These calculated values have been blurred a little, so none is exact.

The table lists the approximate r²SCAN (Ansatz, on a learned potential's structure, mesh ang: 32) E_seg per defect for the Ru(101̄2) GB with O_i at site 1 as -2.07 eV.
Method: approximate r²SCAN+rVV10 with HSE06 band edges; property: conduction band offset ΔE_c (positive if lower in the substrate); structure: TlCl (110) (Pm3̄m) with a PdS (110) (P4₂/m) overlayer; value: about -1.4 eV.
If approximate hybrid DFT (HSE06) is used for La_Hf–Hᵢ in hafnon (hafnium silicate), the resulting pairing energy (neutral pair from neutral constituents, positive if bound) is 6.0 eV.
The shift in band alignment of Al₀.₅Ga₀.₅As with respect to GaAs that approximate DFT (r2SCAN) assigns to Bi in place of As at the interface of Al0.5Ga0.5As on GaAs(001) (1.56×10¹⁴ per cm²) is 0.0 eV.
For the valence band offset ΔE_v (positive if lower in the second layer) for the BaSn₀.₂₅Ti₀.₇₅O₃/SrZr₀.₅Sn₀.₅O₃ heterojunction on a (001) BaSn₀.₂₅Ti₀.₇₅O₃ substrate, the approximate dielectric-dependent hybrid + spin-orbit coupling value is 0.78 eV.
Checked the approximate hybrid DFT (HSE06) three-dimensional migration energy for Crᵢ diffusion in boron nitride (#216, zinc-blende, +2 charge state, unpaired electrons: 2) and got 2.27 eV.
According to approximate r²SCAN+rVV10, the work of separation for a Si (100) (Fd3̄m)/MoS₂ (0001) (R3m) stack equals 0.4 J/m2.
With the approximate r²SCAN+rVV10 with HSE06 band edges functional, the valence band offset ΔE_v (positive if lower in the substrate) for LiI (100) (Fm3̄m) with an AgCd₂GaS₄ (100) (Pmn2₁) overlayer works out to about 0.65 eV.
At the approximate hybrid DFT (HSE06) level, the pairing energy ((B_C-B_C) (q = -1) from B_C (q = -1) + B_C (q = 0), positive if bound) for B_C–B_C in 4H-silicon carbide (#186) is 1.00 eV.
For C_B–Hᵢ in c-boron nitride, the approximate DFT (r2SCAN) ε(−2/0) − E_v is about 5.68 eV.
We consider Re/Si (110), for which the approximate r²SCAN with HSE06 band edges n-type Schottky barrier height is about 0.67 eV.
